Wherever a method is named below, the value is a machine-learned estimate of what it would give, not a calculation or measurement. Some random noise has been added.

Within the ML-HSE06 approximation, the pair binding energy for In occupying one Ge site in the first coordination shell of a single Sn atom replacing Ge in SiGe, ordered as zinc blende (the real alloy is random) (remark: all defects neutral) takes the value about 0.44 eV.
This section concerns an extra N atom between lattice sites at an interface site in the Tm (hcp)/SiGe(110) stack (remark: an idealized interface), whose segregation energy (minimum dopant energy over interface sites minus its energy within the semiconductor) in ML-r2SCAN is -3.0 eV.
Estimated pair binding strength (energy by which the neutral pair lies below its separate neutral constituents) for a single B atom replacing Si and the Te-on-C substitution on neighbouring sites in 3C-SiC (ML-HSE06): 4.31 eV.
For substitutional Sc on the Si site as a nearest neighbour of the W interstitial in SiGe (remark: all defects neutral), the ML-HSE06 binding energy is 1.48 eV.
Note that the ML-HSE06 association energy (energy released on pairing, with all species neutral) for the nearest-neighbour pair of one Pt atom in an interstitial position and Li on the Ge sublattice in SiGe, ordered as zinc blende (the real alloy is random) is 4.7 eV.
The ML-HSE06 value of the association energy (energy released on pairing, with all species neutral) for the W interstitial immediately neighbouring Ag at an interstitial site in zinc-blende BAs is 0.9 eV.
The ML-HSE06 result for the defect binding energy (pair and separate parts all uncharged, positive means bound) of a pair of adjacent defects in zinc-blende BAs comprising substitutional C on the As site and Al at an interstitial site is 2.1 eV.
Property: neutral-state binding energy; system: substitutional B and one Bi atom in place of a host Ge atom side by side in Ge; ML-HSE06 value: 1.0 eV.
The ML-HSE06 incremental interstitial binding energy for the defect in Si made by adding an extra Zr atom between lattice sites to the S3V cluster (remark: all defects neutral) is about 2.8 eV.
